Crystal  Space group  Theory  Hole mass [m_e]
C11H17F3N2O2  No. 2  ML-r2SCAN+rVV10  14
tetragonal gamma-LiAlO2  -  ML-r²SCAN  3
K1 Li1 Mo4 O16 Yb2  No. 15  ML-r²SCAN  13
Ge3 O24 P6 Se2 V1  No. 1  ML-r2SCAN+U  34
PtNbO3F  Amm2  ML-r2SCAN+U  1.4
beryllium zinc nitride BeZn2N2  No. 164  ML-r²SCAN  0.8
Rb2CaNiF6  Fm-3m  ML-r2SCAN+U  19
Na2LiGaPbI6  P2/m  ML-r2SCAN+rVV10  0.9